Machine-learning estimates, not calculations

[surrogate HSE06 hybrid DFT] wurtzite AlN [P63mc], Hf on Al's site next to interstitial Be: Eb for Hf_Al^+ + Be_i^2+ → (Hf_Al–Be_i)^3+ (isolated defects minus complex) = -1.05 eV
[surrogate HSE06 hybrid DFT] HfSiO4 [I4_1/amd, #141], Na_Hf-Cu_i pair: Eb for Na_Hf^2- + Cu_i^2+ → (Na_Hf–Cu_i)^0 (isolated defects minus complex) = 3.09 eV
[ML-HSE06 hybrid DFT] AlAs, Ge hopping between interstitial positions, charge state 0: migration barrier = 0.99 eV
[surrogate HSE06 hybrid DFT] 4H-SiC, In_C-Mg_C pair (remark: shallow levels aren't counted): transition level ε(0/−) measured down from the CBM = 1.35 eV
[ML-predicted HSE06 hybrid DFT] GaP, Mg_Ga-Na_Ga pair (remark: shallow levels aren't counted): acceptor ionization energy (0/−) = 0.18 eV
[ML-estimated HSE06 hybrid DFT] wurtzite ZnO [P63mc], Na on Zn's site next to P on O's site (remark: shallow levels aren't counted): transition level ε(4+/2+) measured from the VBM = 0.95 eV
[ML-estimated r2SCAN meta-GGA] WS2 [P63/mmc], P migration by the interstitial mechanism, bulk 2H, charge -1: migration barrier = 1 eV
[ML-estimated HSE06 hybrid DFT] monoclinic ZrO2 [P21/c], Ga on O's site next to Sr on Zr's site: Eb for Fermi level at the host's own trapped hole's level (isolated defects minus complex) = 1.04 eV
[estimated r2SCAN meta-GGA] orthorhombic YF3, Zr hopping between interstitial positions, charge state +4: migration barrier = 2.39 eV
[ML-estimated r2SCAN meta-GGA] fluorite-type CoSi2, diffusion of Si-site Zn via Si vacancies: migration barrier = 1.83 eV
[surrogate HSE06 hybrid DFT] m-HfO2, H_i-Mn_i pair (remark: shallow levels aren't counted): transition level ε(4+/3+) measured from the VBM = 1.81 eV
[ML-estimated HSE06 hybrid DFT] diamond cubic Si [Fd-3m], Ga on Si's site next to Sr on Si's site: Eb for Ga_Si^- + Sr_Si^2+ → (Ga_Si–Sr_Si)^+ (isolated defects minus complex) = 1.53 eV
[surrogate HSE06 hybrid DFT] monoclinic Ga2O3, Mo_Ga-Ga_i pair (remark: shallow levels aren't counted): transition level ε(5+/4+) measured from the VBM = 1.17 eV
[ML-HSE06 hybrid DFT] ZnTe [F-43m], Br migration by the interstitial mechanism, zinc-blende, charge +1: migration barrier = 0.93 eV
[ML-estimated HSE06 hybrid DFT] α-quartz SiO2, S_O-N_i pair: Eb for S_O^0 + N_i^0 → (S_O–N_i)^0 (isolated defects minus complex) = 0.66 eV
[surrogate r2SCAN meta-GGA] fluorite-type CaF2, Hf hopping between interstitial positions, charge state +4: migration barrier = 2.86 eV
[ML-predicted HSE06 hybrid DFT] HfZrO4 [Pc, #7], Fe_i-Li_i pair, an ordered alloy (remark: shallow levels aren't counted): transition level ε(−/3−) measured from the VBM = 5.41 eV
[ML-predicted r2SCAN meta-GGA] bixbyite Sc2O3, Mo hopping between interstitial positions, charge state +2: migration barrier = 2.1 eV
[ML-estimated HSE06 hybrid DFT] C [Fd-3m, #227], Cl_C-N_C pair: Eb for EF at the VBM (isolated defects minus complex) = -1.52 eV
[estimated HSE06 hybrid DFT] 2H-MoS2, Mg_Mo-O_S pair: Eb for Mg_Mo^- + O_S^0 → (Mg_Mo–O_S)^- (isolated defects minus complex) = 0.74 eV
[ML-estimated HSE06 hybrid DFT] bixbyite Y2O3, N_O-Zn_Y pair: Eb for N_O^4+ + Zn_Y^- → (N_O–Zn_Y)^3+ (isolated defects minus complex) = 2.98 eV
[ML-predicted r2SCAN meta-GGA] bulk 2H-WSe2, B hopping between interstitial positions, charge state -1: migration barrier = 1.24 eV
[surrogate r2SCAN meta-GGA] ZrN [Fm-3m], Ru migration by the vacancy mechanism, rock-salt, on N's site, paired with a vacancy of N: migration barrier = 4.31 eV
[surrogate HSE06 hybrid DFT] zinc-blende SiGe [F-43m, #216], O_Si-Ni_i pair, an ordered alloy: Eb for EF at the CBM (isolated defects minus complex) = 1.09 eV